Surrogate-model predictions

## Ag(111)/YAlO3(100) interface
ML-estimated r2SCAN+rVV10 results
remark: this method failed a lab check: work of separation
work of separation W_sep: 0.93 J/m²

## Zr9S2(001)/Mo3Ga(100) interface
ML-estimated r2SCAN+rVV10 results
work of separation W_sep: 4.6 J/m²

## B-terminated Ta2B(001) (CuAl2 type)–Cu(001) interface
ML-estimated r2SCAN+rVV10 results
remark: this method has passed no lab check, and failed one on pairs that react
work of separation W_sep: 3.86 J/m²

## Au(110)/BaSnO3(100) interface
ML-estimated r2SCAN+rVV10 results
remark: this method failed a lab check: work of separation
work of separation W_sep: 1.17 J/m²